Approximate values from a learned model for possibly hypothetical materials

[ML-r2SCAN+rVV10] Sb2NpI2Br4 in C2/m: conduction-band effective mass = 5.1 m₀
[ML-r2SCAN+rVV10 with HSE06 band edges] GdGaO3(110) (Pnma) grown on CaAgP(10-10) (P-62m) (remark: 4f levels left out): valence band offset E_v(GdGaO3) − E_v(CaAgP) = -4.08 eV
[ML-DFT-r2SCAN] amorphous SiO2/HfO2 stack with a layer of zirconium oxide (remark: a learned potential made the glass; this method failed a lab check; the HfO2 is largely crystalline): ΔV_th = -0.091 V
[ML-DFT-HSE06] WMgEu2O6 in I4/m: estimated bandgap = 0.95 eV
[ML-DFT-r2SCAN] V3Y(10-11) slab in P6_3/mmc: work function = 3.15 eV
[ML-DFT-r2SCAN] Au4In12Al5Sc6Sr15 in Cm: modulus of elasticity in shear = 25.0 GPa
[ML-r2SCAN+rVV10] BiInBa2Te5 in Pnma (remark: without LO-TO splitting): ω_max(Γ) = 184 cm^-1
[ML-DFT-r2SCAN] Ru2K4OBr10 in I4/mmm: ion-clamped dielectric constant (r²SCAN) = 5.52